ML-DFT-r2SCAN predicts that a (01-15)-oriented surface of TaRuAgO6 (R-3m, no. 166) has a work function φ of 6.45 eV.
ML-r²SCAN+rVV10 gives HgP6ON10 (C2/m, no. 12) a CBM effective mass of 0.94 m₀.
ML-r²SCAN+rVV10 predicts that the Nb3Te4(10-10) (P63/m)/CdS(110) (F-43m) interface (remark: this method failed a lab check) has an interfacial work of separation of 0.91 J m⁻².
ML-r²SCAN+rVV10 gives an Au(001) coating on TiO2-terminated cubic perovskite-type SrTiO3(001) (remark: this method failed a lab check) an interfacial work of separation of 0.93 J m⁻².
ML-DFT-r2SCAN predicts that a (30-1)-oriented surface of Sn2Al3F17 (C2/m, no. 12) has an IP of 9.93 eV.
ML-DFT-HSE06 predicts that amorphous Al34Si34Ta32 oxynitride with 19% N (remark: a learned potential made the glass) has a predicted band gap Eg including band-tail states of 3.82 eV.
ML-DFT-HSE06 predicts that a (010)-oriented surface of TlMgAgS3 (Cm, no. 8) (from the bulk band edges) has an IP of 6.15 eV.
an ML model of a learned potential gives amorphous Si80La20 oxynitride with 26% N a dens. of 3.42 g cm⁻³.
ML-r²SCAN+rVV10 gives amorphous As9S70Se21 (remark: a learned potential made the glass) a Young's modulus E of 10.6 GPa.
ML-DFT-HSE06 predicts that RhTi7V16O56 (P1, no. 1) has a predicted band gap of 1.91 eV.
ML-r²SCAN+rVV10 with HSE06 band edges predicts that GaP(110) (F-43m) deposited on GdGaO3(001) (Pnma), lattice match 2 (remark: 4f levels left out) has a band offset VBM(film) − VBM(substrate) of 3.04 eV.
ML-DFT-r2SCAN predicts that a (111)-oriented surface of Ru2GeSi (Fm-3m, no. 225) has a work function φ of 4.81 eV.